Output of a DFT surrogate (not simulated directly):

ML-r2SCAN run on AlMn3Si7Ta6Th3 in P4/mmm, No. 123 finished: electron-phonon resistivity at 300 K = 73 μΩ cm
an ML model of a dielectric-dependent hybrid + spin-orbit coupling run on Sr0.5Ba0.5ZrO3–Pb0.5Ba0.5TiO3 heterointerface, pseudomorphic on PrScO3(001) (remark: this method failed a lab check) finished: barrier height for electrons going from Ba0.5Sr0.5ZrO3 to Ba0.5Pb0.5TiO3 = -1.69 eV
ML-r²SCAN with HSE06's shift run on Se-Ga-In glass (14 at.% Ga and 8 at.% In, balance Se) (remark: a learned potential made the glass; this method failed a lab check) finished: predicted optical band gap (Tauc) = 1.30 eV
ML-HSE06 + spin-orbit coupling run on Sn0.0625Si0.9375–Si0.4375Ge0.5Sn0.0625 heterointerface, pseudomorphic on Ge(001) (remark: this method failed a lab check) finished: barrier height for holes going from Si0.9375Sn0.0625 to Si0.4375Ge0.5Sn0.0625 = -0.22 eV
ML-r²SCAN with hybrid band edges run on amorphous Pr0.7Al0.3O1.5/Ge stack (remark: a learned potential made the glass; this method failed a lab check; 4f levels left out) finished: ΔEc (barrier for electrons) = 2.81 eV
ML-r2SCAN run on NbNi3 on CdSe(10-10) finished: specific interfacial energy = 1.00 J/m2
ML-HSE06 + spin-orbit coupling run on Ga0.8125In0.1875As–GaAs heterointerface, pseudomorphic on Al0.9375Ga0.0625As(110) (remark: this method failed a lab check) finished: barrier height for electrons going from In0.1875Ga0.8125As to GaAs = 0.13 eV
ML-r²SCAN+rVV10 run on monolayer MoSe2 in contact with TaC(100) finished: unrelaxed interfacial cleavage energy = 0.72 J/m2
ML-r²SCAN+rVV10 with HSE06 band edges run on Ti(0001) on SiO2(111) (α-cristobalite structure) finished: φBn = 3.51 eV
ML-r²SCAN+rVV10 run on MnScTe3Tl in Cmcm, No. 63, (201)-oriented surface finished: surface formation energy = 0.39 J/m2
ML-r2SCAN run on amorphous In77Na23 oxide (remark: a learned potential made the glass) finished: zero-frequency dielectric constant = 14.2
ML-HSE06 + spin-orbit coupling run on Al0.75In0.25P–Al0.8125Ga0.1875As0.25P0.75 heterointerface, pseudomorphic on AlAs(001) (remark: this method failed a lab check) finished: barrier height for electrons going from In0.25Al0.75P to Al0.8125Ga0.1875As0.25P0.75 = -0.05 eV
ML-r2SCAN run on Br5O6Si2Sm3 in C222, No. 21 finished: electron band mass = 1.98 mₑ
ML-r²SCAN+rVV10 run on Ag2AsF18Sb3 in C2/m, No. 12 finished: predicted bandgap = 1.62 eV
ML-r²SCAN+rVV10 run on AsInSeSn in P3m1, No. 156 finished: electron band mass = 0.115 mₑ
ML-r²SCAN+rVV10 run on Cl6HRb2Sb in P21/c, No. 14 finished: formation enthalpy = -1.51 eV atom⁻¹
ML-r²SCAN+rVV10 with HSE06 band edges run on Fm-3m Al(110) on I-4 BAsO4(100) (remark: this method failed a lab check) finished: φBn = 0.97 eV
ML-HSE06 run on AgCdSe4TlZn in P-1, No. 2 finished: predicted bandgap = 0.67 eV
ML-r²SCAN+rVV10 run on Ge7H7NO in P21/c finished: effective hole mass = 1.04 mₑ
ML-r²SCAN+rVV10 with HSE06 band edges run on I4/mmm Ba2HfS4(001) on Pm-3m SrTiO3(100) finished: barrier height for holes going from Ba2HfS4 to SrTiO3 = 1.56 eV
ML-r²SCAN+U+rVV10 run on CoCsO8Se2 in P-4, No. 81 (remark: without LO-TO splitting) finished: highest optical phonon frequency at Γ = 949 cm^-1
ML-HSE06 run on Ba2S4Sn in Ama2, No. 40, (110)-oriented surface, from the bulk band edges finished: ionization potential (IP) = 6.78 eV
ML-r²SCAN+rVV10 run on BaBe8As2P4 in Immm, (017) surface finished: surface formation energy = 0.71 J/m2
ML-r²SCAN+rVV10 with HSE06 band edges run on Zn(0001) on a BaF2(111) substrate finished: φBn = 3.26 eV
ML-PBEsol+U run on CuO6V2 in C2/m, No. 12 finished: ion-clamped dielectric constant = 6.05
ML-r²SCAN+rVV10 run on aluminum magnesium zinc oxide glass (Mg/(Al+Mg+Zn) = 0.17, Zn/(Al+Mg+Zn) = 0.16) (remark: a learned potential made the glass) finished: energy of formation ΔEf = -2.95 eV atom⁻¹
ML-r²SCAN+rVV10 run on Pnma PtGe(001)/P-3m1 BaMg2As2(10-11) interface (remark: this method failed a lab check) finished: interface separation energy = 1.02 J/m2
ML-DD-RSH-CAM run on Si3N4 in Fd-3m, C on N's site (remark: further charges may be stable) finished: acceptor ionization energy (0/-1) = 2.15 eV
ML-r2SCAN run on CsO8ScSe2 in P-3, No. 147 finished: effective hole mass = 7.7 mₑ
ML-r²SCAN with HSE06's shift run on silicon aluminum tungsten oxide glass (Al/(Si+Al+W) = 0.43, W/(Si+Al+W) = 0.07) (remark: a learned potential made the glass; this method failed a lab check) finished: predicted optical band gap (Tauc) = 5.05 eV
ML-r²SCAN+rVV10 run on C16H8BrClF3NO in P-1, No. 2 finished: predicted bandgap = 2.65 eV
ML-r²SCAN with hybrid band edges run on amorphous Hf0.4Ti0.6O2/monolayer MoS2 stack (remark: a learned potential made the glass; this method failed a lab check) finished: ΔEc (barrier for electrons) = 0.94 eV